Rough figures, taken from calculations and perturbed at random

{"formula": "monoclinic HfO2", "case": "nearest-neighbor pair of interstitial hydrogen and scandium substituting for hafnium", "xc": "approximate HSE06", "binding energy (attraction positive) for Sc_Hf(-1) + H_i(+1) → Sc_Hf–H_i(0) [eV]": 0.1}
{"formula": "wurtzite GaN", "sg": "P63mc", "case": "extra, interstitial F atom beside C at a N site", "xc": "approximate HSE06", "remark": "C_N–F_i can rearrange into a lower defect; F_i can rearrange into a lower defect", "binding energy for all-neutral constituents [eV]": 2.61}
{"formula": "HfZrO4", "sg": "Pc", "case": "Y-on-Hf substitution with a single Mg atom replacing Hf as its nearest neighbour, an ordered alloy", "xc": "approximate HSE06", "remark": "Mg_Hf–Y_Hf can rearrange into a lower defect; the host may rearrange around Mg_Hf(0)", "binding energy in the neutral charge state [eV]": 1.22}
{"formula": "α-quartz SiO2", "sg": "P3221", "case": "complex of C on the Si site and a Cu atom at an interstitial site", "xc": "approximate HSE06", "remark": "C_Si–Cu_i can rearrange into a lower defect", "binding energy (positive if they attract) (Fermi level at mid-gap) [eV]": 0.35}